Machine-learning estimates, not calculations

film of F-43m InP (110) on Pmc2_1 ScAlN2 (010) [wurtzite (10-10)]
functional: ML-predicted r²SCAN+rVV10
work of separation: 1.34 J/m²

film of P6_3/mmc Zn (0001) on P6_3/mmc Zr2InN (0001)
functional: ML-predicted r²SCAN+rVV10
work of separation: 3.08 J/m²

RuAl (110) on top of HfGeO4 (112)
functional: ML-predicted r²SCAN+rVV10
remark: this method failed a lab check: a work of adhesion's change between two substrates
work of separation: 2.23 J/m²

Pm-3m SmRh(110) on R-3m PtCoO2(01-12)
functional: ML-predicted r²SCAN+rVV10
work of separation: 3.09 J/m²

Fm-3m Cu(100) on I4/mmm Rb2HgO2(001)
functional: ML-predicted r²SCAN+rVV10
remark: this method failed a lab check: work of separation
work of separation: 0.34 J/m²

film of R-3m Bi (0001) on P6/mmm ThNi2 (0001)
functional: ML-predicted r²SCAN+rVV10
work of separation: 1.94 J/m²

film of Fm-3m ZrC (100) on Pm-3m YPt3 (100)
functional: ML-predicted r²SCAN+rVV10
work of separation: 3.46 J/m²

CuPd (110) on top of B-terminated ScB2 (0001)
functional: ML-predicted r²SCAN+rVV10
remark: this method has passed no lab check, and failed one on pairs that react
work of separation: 4.28 J/m²

film of Pnma BaCl2 (100) on F-43m AgI (110)
functional: ML-predicted r²SCAN+rVV10
work of separation: 0.35 J/m²

film of Fm-3m Co2FeAl (100) on Pnma SrNbO3 (010)
functional: ML-predicted r²SCAN+rVV10
work of separation: 4.1 J/m²

film of Pm-3n V3Sn (100) on Pm-3n V3Ge (111)
functional: ML-predicted r²SCAN+rVV10
work of separation: 4.37 J/m²

Ti (0001) on top of Hf-terminated SrHfO3 (010)
functional: ML-predicted r²SCAN+rVV10
remark: this method failed a lab check: a work of adhesion's change between two substrates
work of separation: 2.35 J/m²